a-Cu–Al–Zr (66 at.% Cu, 19 at.% Al and 15 at.% Zr); ML-r²SCAN (remark: a learned potential made the glass); density: 7.25 g/cm³
glassy HfLaMgOx (Hf:La:Mg = 49:46:5); ML-r2SCAN+rVV10 (remark: a learned potential made the glass); density: 7.63 g/cm³
amorphous Mg51Sb25Te24; ML-r2SCAN+rVV10 (remark: a learned potential made the glass); density: 4.28 g/cm³
glassy In–Ge–Sb–Se (16 at.% In, 24 at.% Ge, 20 at.% Sb and 40 at.% Se); ML-r2SCAN+rVV10 (remark: a learned potential made the glass); density: 5.45 g/cm³
glassy Ge–Sb–Te (52 at.% Ge, 10 at.% Sb and 38 at.% Te); ML-r2SCAN+rVV10 (remark: a learned potential made the glass); density: 5.54 g/cm³
a-Fe–Y–Co–P (88 at.% Fe, 6 at.% Y, 2 at.% Co and 4 at.% P); ML-r²SCAN (remark: a learned potential made the glass); density: 7.21 g/cm³
glassy GeTiBiOx (Ge:Ti:Bi = 47:43:10); ML-r2SCAN+rVV10 (remark: a learned potential made the glass); density: 4.41 g/cm³
a-Fe–W–Ta (77 at.% Fe, 19 at.% W and 4 at.% Ta); ML-r²SCAN (remark: a learned potential made the glass); density: 11.01 g/cm³